ordered Li3Al3.5In1.5Se3S6 [I-42m] was studied in ML-r2SCAN, where its maximum effective transverse piezoelectric coefficient e_31,f equals 0.216 C/m2.
MgGa2Te3S [P1] was studied in ML-r2SCAN+rVV10 and r2SCAN, where its maximum effective transverse piezoelectric coefficient e_31,f equals 0.167 C/m2.
Sc(NO3)3 [Cc] was studied in ML-r2SCAN, where its maximum effective transverse piezoelectric coefficient e_31,f equals 0.154 C/m2.
LiVOsSi [F-43m] was studied in ML-r2SCAN, where its maximum effective transverse piezoelectric coefficient e_31,f equals 0.97 C/m2.
Within ML-r2SCAN, ordered Mg0.5Cd0.5S [Pmc21] is found to have a maximum effective transverse piezoelectric coefficient e_31,f of 0.47 C/m2.
Within ML-r2SCAN+rVV10 and r2SCAN, Mg2P2SeS3 [I-42d] is found to have a maximum effective transverse piezoelectric coefficient e_31,f of 0.218 C/m2.
RbNaSO4 [P31c] was studied in ML-r2SCAN, where its maximum effective transverse piezoelectric coefficient e_31,f equals 0.121 C/m2.
Within ML-r2SCAN+rVV10 and r2SCAN, ZnGa2Te3Se [P1] is found to have a maximum effective transverse piezoelectric coefficient e_31,f of 0.087 C/m2.
Within ML-r2SCAN+U and HSE06, Sn2VO(P2O7) [P4bm] is found to have a maximum effective transverse piezoelectric coefficient e_31,f of 0.42 C/m2.
Within ML-r2SCAN+U, GaCoTeO6 [P312] is found to have a maximum effective transverse piezoelectric coefficient e_31,f of 0.242 C/m2.
Within ML-r2SCAN+U, Ca2W3O8 [P63mc] is found to have a maximum effective transverse piezoelectric coefficient e_31,f of 0.58 C/m2.
Within ML-r2SCAN, CdZnSi2N4 [I-4] is found to have a maximum effective transverse piezoelectric coefficient e_31,f of 0.56 C/m2.
Within ML-r2SCAN, Ca4Cd8B18Te3O36 [I-43m] is found to have a maximum effective transverse piezoelectric coefficient e_31,f of 0.285 C/m2.
Mg2Ge3O8 [P63mc] was studied in ML-r2SCAN+U, where its maximum effective transverse piezoelectric coefficient e_31,f equals 0.350 C/m2.
Within ML-r2SCAN, ordered Zn0.25Mg0.75Se [P-43m] is found to have a maximum effective transverse piezoelectric coefficient e_31,f of 0.198 C/m2.
BeCaGe2As4 [I-4] was studied in ML-r2SCAN, where its maximum effective transverse piezoelectric coefficient e_31,f equals 0.64 C/m2.
Within ML-r2SCAN+U and HSE06, FeV2Cl6 [P1] is found to have a maximum effective transverse piezoelectric coefficient e_31,f of 0.084 C/m2.
Within ML-r2SCAN, MgBeGe2As4 [I-4] is found to have a maximum effective transverse piezoelectric coefficient e_31,f of 0.091 C/m2.
Within ML-r2SCAN+U and HSE06, NiCo2SnO6 [P1] is found to have a maximum effective transverse piezoelectric coefficient e_31,f of 0.70 C/m2.
In(VO3)3 [Cc] was studied in ML-r2SCAN, where its maximum effective transverse piezoelectric coefficient e_31,f equals 0.234 C/m2.
C10H24IP2NaO5 [C2] was studied in ML-r2SCAN+rVV10 and r2SCAN, where its maximum effective transverse piezoelectric coefficient e_31,f equals 0.110 C/m2.
Within ML-r2SCAN, LiH2PO4 (lithium dihydrogen phosphate) [Pna21] is found to have a maximum effective transverse piezoelectric coefficient e_31,f of 0.205 C/m2.
Within ML-r2SCAN+U and HSE06, FeV(As2O7)2 [P1] is found to have a maximum effective transverse piezoelectric coefficient e_31,f of 0.38 C/m2.
Al3Bi6PO16 [Cc] was studied in ML-r2SCAN, where its maximum effective transverse piezoelectric coefficient e_31,f equals 1.16 C/m2.